Machine-learning estimates, not calculations

{"compound": "Zr5Te4(100) (I4/m) deposited on Ni3S2(01-12) (R32)", "method": "estimated r²SCAN+rVV10", "interfacial work of separation [J m-2]": 1.9}
{"compound": "PtAl(100) (P2_13) deposited on YAg(100) (Pm-3m)", "method": "estimated r²SCAN+rVV10", "interfacial work of separation [J m-2]": 3.19}
{"compound": "Pd2Si(0001) (P-62m) deposited on Ta4AlC3(0001) (P6_3/mmc)", "method": "estimated r²SCAN+rVV10", "interfacial work of separation [J m-2]": 4.43}
{"compound": "Pb(100) (Fm-3m) deposited on CaGe2O5(100) (P-1)", "method": "estimated r²SCAN+rVV10", "remark": "this method failed a lab check: work of separation", "interfacial work of separation [J m-2]": 0.47}
{"compound": "SrHg(100) (Pm-3m) deposited on NbN(10-10) (P-6m2)", "method": "estimated r²SCAN+rVV10", "interfacial work of separation [J m-2]": 2.21}
{"compound": "Au(001) on TiC(001) (rock salt structure)", "method": "estimated r²SCAN+rVV10", "remark": "this method has passed no lab check, and failed one on pairs that react", "interfacial work of separation [J m-2]": 1.86}
{"compound": "HfRu(111) (Pm-3m) deposited on HfTe2(0001) (P-3m1)", "method": "estimated r²SCAN+rVV10", "interfacial work of separation [J m-2]": 1.74}
{"compound": "Zr(0001) (P6_3/mmc) deposited on Ti(0001) (P6_3/mmc)", "method": "estimated r²SCAN+rVV10", "interfacial work of separation [J m-2]": 3.9}